Estimated by a model fitted to DFT

1. Mg (10-10)/Rb2S (111) junction: ML-estimated r²SCAN+rVV10 (remark: this method failed a lab check: work of separation) ideal work of separation 0.3 J/m2
2. Fd-3m Lu2Sn2O7(110) on Pm-3m Sr3BiN(110): ML-estimated r²SCAN+rVV10 ideal work of separation 1.6 J/m2
3. Cr3Si (110)/CdTe (100) junction: ML-estimated r²SCAN+rVV10 (remark: this method failed a lab check: work of separation) ideal work of separation 2.6 J/m2
4. I41/amd Sn(101) on P63/mmc Ru(10-10): ML-estimated r²SCAN+rVV10 ideal work of separation 3.4 J/m2
5. Ni (001)/RhSi (001) interface: ML-estimated r²SCAN+rVV10 (remark: this method has passed no lab check, and failed one on pairs that react) ideal work of separation 3.8 J/m2
6. P63/mmc ZrNi3(0001) on P6/mmm YCo5(11-21): ML-estimated r²SCAN+rVV10 ideal work of separation 3.9 J/m2
7. Pm-3m TmMg(110) on P63/mmc Mg(0001): ML-estimated r²SCAN+rVV10 ideal work of separation 1.7 J/m2
8. TaIrTe4 (001)/Al (111) junction: ML-estimated r²SCAN+rVV10 ideal work of separation 0.5 J/m2
9. V2AlC (0001)/YbIn (111) junction: ML-estimated r²SCAN+rVV10 ideal work of separation 3.1 J/m2
10. Hf5Al3N (10-10)/Ge3N4 (10-10) junction: ML-estimated r²SCAN+rVV10 (remark: this method failed a lab check: work of separation) ideal work of separation 3.7 J/m2
11. TmIn3 (100)/Au (100) junction: ML-estimated r²SCAN+rVV10 ideal work of separation 2.6 J/m2
12. Pt3Sn (111)/MgF2 (110) interface: ML-estimated r²SCAN+rVV10 (remark: this method failed a lab check: a work of adhesion's change between two substrates) ideal work of separation 0.5 J/m2
13. Au (110)/MoB2 (01-12) junction: ML-estimated r²SCAN+rVV10 ideal work of separation 2.8 J/m2
14. Be(0001) on Ni2Si(210) (Co2Si structure): ML-estimated r²SCAN+rVV10 (remark: this method has passed no lab check, and failed one on pairs that react) ideal work of separation 3.8 J/m2
15. Ni3Sn4 (001)/BaPdS2 (110) junction: ML-estimated r²SCAN+rVV10 (remark: this method failed a lab check: work of separation) ideal work of separation 0.9 J/m2
16. P4/mbm Nb3Si2(110) on I4/m CsAgO(110): ML-estimated r²SCAN+rVV10 (remark: this method failed a lab check: work of separation) ideal work of separation 1.6 J/m2